Properties predicted by machine learning for real and hypothetical materials (not first-principles results):

Mg5Pt6Sb (space group Immm) by ML-DFT (r2SCAN) → bulk resistivity × electron mean free path 16 ×10⁻¹⁶ Ω m²
SrMg3 (space group R-3m) by ML-DFT (r2SCAN) → bulk resistivity × electron mean free path 17 ×10⁻¹⁶ Ω m²
Sc8NiGeAs2Se4 (space group P2/m) by ML-DFT (r2SCAN) → bulk resistivity × electron mean free path 35 ×10⁻¹⁶ Ω m²
Ti4AlSiNi18 (space group P4/nmm) by ML-DFT (r2SCAN) → bulk resistivity × electron mean free path 40 ×10⁻¹⁶ Ω m²
Ni5InAl4 (space group P4/mmm) by ML-DFT (r2SCAN) → bulk resistivity × electron mean free path 9 ×10⁻¹⁶ Ω m²
Mn3Al (space group Pm-3n) by ML-DFT (r2SCAN) → bulk resistivity × electron mean free path 22 ×10⁻¹⁶ Ω m²
LaRh5Sb2 (space group Immm) by ML-DFT (r2SCAN) → bulk resistivity × electron mean free path 16 ×10⁻¹⁶ Ω m²
Li4GaPtO6 (space group C2) by ML-r²SCAN+U → bulk resistivity × electron mean free path 50 ×10⁻¹⁶ Ω m²
Ti4P3 (space group Pnma) by ML-DFT (r2SCAN) → bulk resistivity × electron mean free path 24 ×10⁻¹⁶ Ω m²
La3Al2Ga2Si4 (space group P2/m) by ML-DFT (r2SCAN) → bulk resistivity × electron mean free path 28 ×10⁻¹⁶ Ω m²
La15Th2Co6Ge4 (space group Ima2) by ML-DFT (r2SCAN) → bulk resistivity × electron mean free path 46 ×10⁻¹⁶ Ω m²
Sc2Fe2Co3SiC2 (space group P1) by ML-DFT (r2SCAN) → bulk resistivity × electron mean free path 35 ×10⁻¹⁶ Ω m²
Pd6NiIn2 (space group Fmmm) by ML-DFT (r2SCAN) → bulk resistivity × electron mean free path 12 ×10⁻¹⁶ Ω m²
Al9Sn3Pd4 (space group I-42m) by ML-DFT (r2SCAN) → bulk resistivity × electron mean free path 24 ×10⁻¹⁶ Ω m²
La2FeB6 (space group P-31m) by ML-DFT (r2SCAN) → bulk resistivity × electron mean free path 41 ×10⁻¹⁶ Ω m²
Y2Cu2Ge3 (space group Cmcm) by ML-DFT (r2SCAN) → bulk resistivity × electron mean free path 35 ×10⁻¹⁶ Ω m²
Ga4SbIr12Rh3 (space group P-31m) by ML-DFT (r2SCAN) → bulk resistivity × electron mean free path 14 ×10⁻¹⁶ Ω m²
Sr3Mg7Sn4 (space group C2/m) by ML-DFT (r2SCAN) → bulk resistivity × electron mean free path 46 ×10⁻¹⁶ Ω m²
Ca2FePdN (space group P4/mmm) by ML-DFT (r2SCAN) → bulk resistivity × electron mean free path 42 ×10⁻¹⁶ Ω m²
Hf3V2Ga3 (space group P-62m) by ML-DFT (r2SCAN) → bulk resistivity × electron mean free path 31 ×10⁻¹⁶ Ω m²
La4Ag9Al13 (space group P-6m2) by ML-DFT (r2SCAN) → bulk resistivity × electron mean free path 24 ×10⁻¹⁶ Ω m²
La6Sc12Si11Ni18Au16 (space group I4mm) by ML-DFT (r2SCAN) → bulk resistivity × electron mean free path 26 ×10⁻¹⁶ Ω m²
Pd2HfGe (space group I4/mmm) by ML-DFT (r2SCAN) → bulk resistivity × electron mean free path 27 ×10⁻¹⁶ Ω m²
Ca2Ga3Cu4P3Ir12 (space group C2) by ML-DFT (r2SCAN) → bulk resistivity × electron mean free path 22 ×10⁻¹⁶ Ω m²
SrRhNb (space group R-3m) by ML-r²SCAN+rVV10 → bulk resistivity × electron mean free path 21 ×10⁻¹⁶ Ω m²
ErNi2Al2 (space group Pmmn) by ML-DFT (r2SCAN) → bulk resistivity × electron mean free path 12 ×10⁻¹⁶ Ω m²
La3CuGe3 (space group Imm2) by ML-DFT (r2SCAN) → bulk resistivity × electron mean free path 42 ×10⁻¹⁶ Ω m²
RuAgCu (space group Pmm2) by ML-DFT (r2SCAN) → bulk resistivity × electron mean free path 11 ×10⁻¹⁶ Ω m²
Sc5IrCu4 (space group P4/mmm) by ML-DFT (r2SCAN) → bulk resistivity × electron mean free path 11 ×10⁻¹⁶ Ω m²
ZnPtAl4 (space group R-3m) by ML-DFT (r2SCAN) → bulk resistivity × electron mean free path 12 ×10⁻¹⁶ Ω m²
Mg2Sn5Al (space group Pbam) by ML-DFT (r2SCAN) → bulk resistivity × electron mean free path 11 ×10⁻¹⁶ Ω m²
Dy2CaNi7B2 (space group R-3m) by ML-DFT (r2SCAN) → bulk resistivity × electron mean free path 24 ×10⁻¹⁶ Ω m²